Surrogate-model predictions

ML-estimated r²SCAN+rVV10 run on film of Ru(0001) [P6_3/mmc] on GeSb2Te4(0001) [R-3m] (remark: this method failed a lab check: work of separation) finished: work of separation per unit area = 1.98 J/m²
ML-estimated r²SCAN+rVV10 run on Mo(110) on WO3(001) (monoclinic tungsten trioxide structure) (remark: this method failed a lab check: a work of adhesion's change between two substrates) finished: interface separation energy = 1.96 J/m²